Rough figures, taken from calculations and perturbed at random.

Checked the approximate HSE06 metastable double donor level (+/2+) above Ev for F on N's site next to P on N's site in wurtzite GaN (P63mc) and got 2.96 eV.
Note that the approximate PBE0 metastable double donor level (+/2+) above Ev for a vacancy of O next to a vacancy of O in θ-Al2O3 (C2/m) is 3.47 eV.
For the metastable double acceptor level (2-/-) above Ev for an O–P defect pair (O_{N}–P_{Si}) in beta-Si3N4, the approximate r²SCAN value is 4.31 eV.
Here the metastable transition level (3+/4+) above Ev for S on O's site next to W on Hf's site in monoclinic HfO2 (P21/c) (remark: a level of S_O–W_Hf may be missing) is given by approximate r²SCAN as 0.52 eV.
Our approximate r²SCAN estimate of the metastable double acceptor level (2-/-) above Ev for an In dopant on a Hf site (In_{Hf}) in Hf1 O2 (Pca21) is 5.11 eV.
According to approximate r²SCAN, the metastable acceptor level (-/0) above Ev for interstitial H in ZrSiO4 (I41/amd) equals about 2.4 eV.
For the metastable triple donor level (2+/3+) above Ev for F on O's site next to a vacancy of O in wurtzite BeO (P63mc), the approximate r²SCAN value is about 2.66 eV.
The approximate HSE06 result for the metastable triple donor level (2+/3+) above Ev of N on O's site next to a vacancy of In in bixbyite In2O3 (Ia-3) is about -0.66 eV.
Based on approximate HSE06, the metastable transition level (3+/4+) above Ev for a S–Si defect pair (S_{O}–Si_{Ga}) in β-Ga2O3 (C2/m) is estimated at 0.8 eV.
Applied to C on O's site next to interstitial Cu in α-Al2O3 (R-3c) (remark: C_O–Cu_i(+7) may not be converged; the host may rearrange around C_O–Cu_i(+7); a level of C_O–Cu_i may be missing), approximate HSE06 gives the metastable transition level (6+/7+) above Ev as 1.48 eV.
Checked the approximate HSE06 metastable double donor level (+/2+) above Ev for a F–H defect pair (F_{O}–H_{i}) in monoclinic HfO2 (P21/c) and got about 5.4 eV.
The table lists the approximate PBE0 metastable double donor level (+/2+) above Ev for a N–Y defect pair (N_{O}–Y_{La}) in hexagonal La2O3 (P-3m1) (remark: the host may rearrange around N_O–Y_La(+2)) as 3.00 eV.
At the approximate HSE06 level, the metastable donor level (0/+) above Ev for a vacancy–vacancy defect pair (V_{O}–V_{Ti}) in tetragonal SrTiO3 (remark: sensitive to the host's soft mode; the perfect host can distort, which the reference lacks; the host may rearrange around v_O–v_Ti(+1); the host may rearrange around v_O–v_Ti(0)) is 1.3 eV.
For a C–C defect pair (C_{O}–C_{Si}) in α-quartz SiO2 (P3221) (remark: C_O–C_Si(-2) has rearranged away from the named sites), the metastable double acceptor level (2-/-) above Ev at the approximate HSE06 level of theory is about 5.68 eV.
Going by approximate r²SCAN, the metastable double acceptor level (2-/-) above Ev for F on O's site next to interstitial H in monoclinic HfO2 (P21/c) should be 5.08 eV.
